Properties predicted by machine learning.

TmSc3O6 [F-43m], temperature: 300 by ML-r2SCAN -> isotropic average of the lattice thermal conductivity tensor at 300 K without isotopic disorder (phonon Boltzmann equation, r2SCAN meta-GGA) 10.6 W/(m·K)